* SnCoW2O8 (space group P1), at 300 K: ML-r2SCAN+U isotopically pure lattice thermal conductivity 2.6 W/(m K)
* SrAgBiTe$_3$ (space group P2$_1$/m): ML-r2SCAN and r2SCAN+rVV10 electronic permittivity 11
* PdSi(011)–Pd(001) interface: ML-r2SCAN+rVV10 (remark: this method failed a lab check) work of separation 4.0 J/m²
* NaBi$_6$O$_9$ (space group I4/m): ML-PBEsol predicted band gap 0.0 eV
* YScCSe (space group P6$_3$mc): ML-r2SCAN bulk modulus 111 GPa
* InP0.8125Sb0.1875/Al0.5Ga0.5As on InP(001): ML-HSE06 + spin-orbit coupling (remark: this method failed a lab check) hole barrier from the first layer into the second 0.2 eV
* amorphous Ta54Hf46 oxide: ML-r2SCAN+rVV10 (remark: a learned potential made the glass) formation energy -3.3 eV/atom
* TiSiOF6 (space group R3c): ML-r2SCAN+rVV10 predicted band gap 4.4 eV